Surrogate-model predictions

We ran ML-predicted r2SCAN+rVV10 on Si2N2O (110) [Cmc21] with a HfRu (100) [Pm-3m] overlayer (remark: this method failed a lab check: work of separation) and found that its W_sep is 3.03 J/m^2.
We ran ML-predicted r2SCAN+rVV10 on SrN2O6 (110) [Pa-3] with a CuGaSe2 (110) [I-42d] overlayer and found that its W_sep is 0.29 J/m^2.
We ran ML-predicted r2SCAN+rVV10 on HfSi (210) [Pnma] with a Ta (100) [Im-3m] overlayer and found that its W_sep is 3.43 J/m^2.
We ran ML-predicted r2SCAN+rVV10 on P63/mmc RhTe(10-10) on I4/mmm Sr2ZnN2(001) (remark: this method failed a lab check: work of separation) and found that its W_sep is 0.61 J/m^2.
We ran ML-predicted r2SCAN+rVV10 on P63/mmc PtSn(10-11) on P-6m2 WN(10-10) and found that its W_sep is 1.43 J/m^2.
When the Rh (111)–YAlO3 (001) interface is calculated with ML-predicted r2SCAN+rVV10 (remark: this method failed a lab check: a work of adhesion's change between two substrates), the W_sep is 1.72 J/m^2.
We ran ML-predicted r2SCAN+rVV10 on Rb2PtCl6 (111) [Fm-3m] with an YZn (100) [Pm-3m] overlayer (remark: this method failed a lab check: work of separation) and found that its W_sep is 2.46 J/m^2.
When LaCuO2 (11-20) [R-3m] with a Sb (0001) [R-3m] overlayer is calculated with ML-predicted r2SCAN+rVV10 (remark: this method failed a lab check: work of separation), the W_sep is 0.41 J/m^2.
When Te (10-10) [P3121] with a RbLuS2 (10-14) [R-3m] overlayer is calculated with ML-predicted r2SCAN+rVV10, the W_sep is 0.36 J/m^2.
We ran ML-predicted r2SCAN+rVV10 on P42/mnm RuIn3(001) on Pnma Sr3GeO(010) and found that its W_sep is 1.56 J/m^2.
We ran ML-predicted r2SCAN+rVV10 on BaWO4 (101) [I41/a] with a WSe2 (0001) [P63/mmc] overlayer and found that its W_sep is 0.28 J/m^2.
When Ba3MgNb2O9 (0001) [P-3m1] with a ZnSe (110) [F-43m] overlayer is calculated with ML-predicted r2SCAN+rVV10, the W_sep is 0.52 J/m^2.
We ran ML-predicted r2SCAN+rVV10 on the Tl (0001)–CaZrO3 (001) interface (remark: this method failed a lab check: a work of adhesion's change between two substrates) and found that its W_sep is 0.52 J/m^2.
When F-43m ScPtSb(110) on I-42d CuAlS2(110) is calculated with ML-predicted r2SCAN+rVV10, the W_sep is 1 J/m^2.
We ran ML-predicted r2SCAN+rVV10 on BaZnO2 (10-10) [P3121] with a NiB (010) [Cmcm] overlayer (remark: this method failed a lab check: work of separation) and found that its W_sep is 1.33 J/m^2.
When Pnma Ni2Ge(100) on R-3m Y2C(10-14) is calculated with ML-predicted r2SCAN+rVV10, the W_sep is 3.17 J/m^2.
When Ni3Ge (100) [Pm-3m] with a TaSi2 (10-11) [P6422] overlayer is calculated with ML-predicted r2SCAN+rVV10, the W_sep is 5.46 J/m^2.
When Fm-3m Mg2Ge(111) on P63/m Si3N4(0001) is calculated with ML-predicted r2SCAN+rVV10, the W_sep is 2.24 J/m^2.
We ran ML-predicted r2SCAN+rVV10 on V (100) [Im-3m] with a Ti4O5 (001) [I4/m] overlayer and found that its W_sep is 4.57 J/m^2.
When LaMg3 (100) [Fm-3m] with a TiSi (001) [Pnma] overlayer is calculated with ML-predicted r2SCAN+rVV10, the W_sep is 1.98 J/m^2.
When the Y (0001)–YOF (0001) interface is calculated with ML-predicted r2SCAN+rVV10 (remark: this method failed a lab check: a work of adhesion's change between two substrates), the W_sep is 0.85 J/m^2.
When Im-3m Fe(110) on Pm-3n V3Sn(111) is calculated with ML-predicted r2SCAN+rVV10, the W_sep is 4.67 J/m^2.
We ran ML-predicted r2SCAN+rVV10 on MoP (0001) [P-6m2] with an YPt3 (100) [Pm-3m] overlayer and found that its W_sep is 5.24 J/m^2.
We ran ML-predicted r2SCAN+rVV10 on TiAl(101) on TiSi2(010) (C49 structure) (remark: this method has passed no lab check, and failed one on pairs that react) and found that its W_sep is 3.69 J/m^2.
When Fm-3m ScAs(100) on Fd-3m LaRu2(110) is calculated with ML-predicted r2SCAN+rVV10, the W_sep is 2.28 J/m^2.
We ran ML-predicted r2SCAN+rVV10 on Li2ZrF6 (10-11) [P-31m] with a Nb3B4 (001) [Immm] overlayer (remark: this method failed a lab check: work of separation) and found that its W_sep is 0.47 J/m^2.
We ran ML-predicted r2SCAN+rVV10 on the Os (0001)–OsB2 (210) interface (remark: this method has passed no lab check, and failed one on pairs that react) and found that its W_sep is 4.17 J/m^2.
We ran ML-predicted r2SCAN+rVV10 on the Mg (0001)–LiNbO3 (11−20) interface (remark: this method failed a lab check: a work of adhesion's change between two substrates) and found that its W_sep is 1.14 J/m^2.
We ran ML-predicted r2SCAN+rVV10 on Li2CeP2 (0001) [P-3m1] with a Cu (100) [Fm-3m] overlayer (remark: this method failed a lab check: work of separation) and found that its W_sep is 1.36 J/m^2.
We ran ML-predicted r2SCAN+rVV10 on HfRu (111) [Pm-3m] with a LaRh2 (111) [Fd-3m] overlayer and found that its W_sep is 3.39 J/m^2.
When P63/mmc Co(10-11) on Pnma ZrPtGe(001) is calculated with ML-predicted r2SCAN+rVV10, the W_sep is 3.51 J/m^2.
When HfH2 (101) [I4/mmm] with a HoTl (100) [Pm-3m] overlayer is calculated with ML-predicted r2SCAN+rVV10, the W_sep is 2.14 J/m^2.